Surrogate-model predictions for known or invented materials:

Calculations on the a-Si$_{0.6}$Be$_{0.4}$O$_{0.97}$N$_{0.42}$/4H-SiC heterojunction with ML-r2SCAN with hybrid band edges (remark: a learned potential made the glass; this method failed a lab check) yield an electron injection barrier of 2.33 eV. Calculations on the a-ZnMgO$_{2}$/single-layer MoS$_{2}$ heterojunction with ML-r2SCAN with hybrid band edges (remark: a learned potential made the glass; this method failed a lab check) yield an electron injection barrier of 1.66 eV.